compound  symmetry  method  result
AcYTh2Al4P2O10  Pmc2_1, no. 26  ML-r²SCAN  bulk elastic modulus 166 GPa
BiZnO2F  P21/m  ML-r2SCAN+rVV10  heat of formation -1.79 eV/atom
ordered PdSn0.25Si0.75 (100) surface  Pm, no. 6  ML-r²SCAN  surface energy σ 1.21 J m-2
SrHfO3 (001) (orthorhombic perovskite type)–Pb (111) interface  -  ML-r2SCAN+rVV10 with HSE06 band edges  n-SBH 2.07 eV